Approximate values from a learned model for real and hypothetical materials (not calculations).

With ML-r2SCAN+rVV10 with HSE06 band edges, we obtain for a trigonal Ti₆O (0001)/cubic C (110) stack (remark: this method failed a lab check) a ΦBn of 4.42 eV.
With ML-r2SCAN+rVV10 with HSE06 band edges, we obtain for a cubic Fe (110)/rhombohedral Ca₂AsI (0001) stack (remark: this method failed a lab check) a ΦBn of 1.07 eV.
Calculations on Fm-3m Ag(111) on Pnma CaZrO3(001) with ML-r2SCAN+rVV10 with HSE06 band edges (remark: this method failed a lab check) yield a ΦBn of 2.03 eV.
Calculations on R3m NiS(11-20) on P-3m1 La2O2S(0001) with ML-r2SCAN+rVV10 with HSE06 band edges (remark: this method failed a lab check) yield a ΦBn of 2.55 eV.
Calculations on a hexagonal BaAg₅ (0001)/olivine-type BeAl₂O₄ (100) stack with ML-r2SCAN+rVV10 with HSE06 band edges (remark: this method failed a lab check) yield a ΦBn of 4.70 eV.
Calculations on I4/mmm Pt2Si(100) on P-4m2 AlInP2(100) [zincblende (110)] with ML-r2SCAN+rVV10 with HSE06 band edges (remark: this method failed a lab check) yield a ΦBn of 1.00 eV.
Calculations on a hexagonal Be (0001)/triclinic Te₃SeO₈ (001) stack with ML-r2SCAN+rVV10 with HSE06 band edges (remark: this method failed a lab check) yield a ΦBn of 1.39 eV.
With ML-r2SCAN+rVV10 with HSE06 band edges, we obtain for P63/mcm Zr5Ge3(10-10) on I4/mmm Ca4As2O(001) (remark: this method failed a lab check) a ΦBn of 0.09 eV.
Calculations on a face-centered cubic Ag (111)/orthorhombic FeP₂ (001) stack with ML-r2SCAN+rVV10 with HSE06 band edges (remark: this method failed a lab check) yield a ΦBn of 0.86 eV.
Calculations on an orthorhombic IrGe (011)/triclinic HfZrO₄ (110) [baddeleyite (110)] stack with ML-r2SCAN+rVV10 with HSE06 band edges (remark: this method failed a lab check) yield a ΦBn of 1.86 eV.
With ML-r2SCAN+rVV10 with HSE06 band edges, we obtain for a TiSi₂ (010) [Cmcm]/orthorhombic BiInO₃ (110) stack, fit 2 (remark: this method failed a lab check) a ΦBn of 1.49 eV.
Calculations on a cubic LuMg (111)/cubic SiGe (110) stack with ML-r2SCAN+rVV10 with HSE06 band edges (remark: this method failed a lab check) yield a ΦBn of 0.67 eV.
Calculations on a cubic Ir (100)/monoclinic LuNbO₄ (110) stack, fit 3 with ML-r2SCAN+rVV10 with HSE06 band edges (remark: this method failed a lab check) yield a ΦBn of 2.32 eV.
Calculations on a cubic NiAl (110)/orthorhombic Sr₂PdO₃ (001) stack with ML-r2SCAN+rVV10 with HSE06 band edges (remark: this method failed a lab check) yield a ΦBn of 0.54 eV.
Calculations on Cmcm TiSi2(001) on Pm-3m BaSnO3(100), fit 2 with ML-r2SCAN+rVV10 with HSE06 band edges (remark: this method failed a lab check) yield a ΦBn of -0.54 eV.
With ML-r2SCAN+rVV10 with HSE06 band edges, we obtain for Fm-3m Al(110) on C2/m Lu2Si2O7(110) (remark: this method failed a lab check) a ΦBn of 1.48 eV.
Calculations on a CsCl-type TbMg (100)/cubic Rb₂O (100) stack with ML-r2SCAN+rVV10 with HSE06 band edges (remark: this method failed a lab check; 4f levels left out) yield a ΦBn of 1.91 eV.
Calculations on a hexagonal Ru (101̄0)/orthorhombic CaZrO₃ (100) stack with ML-r2SCAN+rVV10 with HSE06 band edges (remark: this method failed a lab check) yield a ΦBn of 1.93 eV.
Calculations on Pm-3m NiAl(110) on Pnnm FeP2(101) with ML-r2SCAN+rVV10 with HSE06 band edges (remark: this method failed a lab check) yield a ΦBn of 0.71 eV.
Calculations on a fcc Cu (100)/Nowotny–Juza LiZnN (100) stack with ML-r2SCAN+rVV10 with HSE06 band edges (remark: this method failed a lab check) yield a ΦBn of 0.90 eV.
With ML-r2SCAN+rVV10 with HSE06 band edges, we obtain for a tetragonal Ta₂Si (101)/cubic GaAs (110) stack (remark: this method failed a lab check) a ΦBn of 0.69 eV.
With ML-r2SCAN+rVV10 with HSE06 band edges, we obtain for P63/mmc Re(0001) on R-3m RbNdSe2(10-14) (remark: this method failed a lab check; 4f levels left out) a ΦBn of 0.44 eV.
Calculations on a CrSi2-type TaGe₂ (0001)/hexagonal K₃P (0001) stack with ML-r2SCAN+rVV10 with HSE06 band edges (remark: this method failed a lab check) yield a ΦBn of 0.07 eV.
Calculations on a tetragonal VNi₃ (101)/cubic LiBr (100) stack with ML-r2SCAN+rVV10 with HSE06 band edges (remark: this method failed a lab check) yield a ΦBn of 2.17 eV.